LaZr6Ge3 (R3)
functional: ML-r2SCAN meta-GGA
ω_p,min: 1.76 eV

NaHUO4 (P21/c)
functional: ML-r2SCAN meta-GGA
elastic constant C12: 37 GPa

Cr3Co5Hg3Se14 (Pnma)
functional: ML-r2SCAN meta-GGA
cohesive energy: 3.24 eV atom⁻¹

K2Na4Zr9Pd3Ru6 (Pmma)
functional: ML-r2SCAN meta-GGA
dielectric loss factor ε″ at 633 nm wavelength: 16.4

PrSi3In6 (Pmmn)
functional: ML-r2SCAN meta-GGA
imaginary part of the interband dielectric function at 1.25 eV: 54.4

Zn2MnS3 (Cc)
functional: ML-r2SCAN meta-GGA
highest lattice vibrational frequency: 344 cm-1

Li3Mg2Zn10 (Cm)
functional: ML-r2SCAN meta-GGA
dielectric loss factor ε″ at 633 nm wavelength: 26.8

La4Ru2Pd (R-3m)
functional: ML-r2SCAN meta-GGA
dielectric loss factor ε″ at 633 nm wavelength: 23.9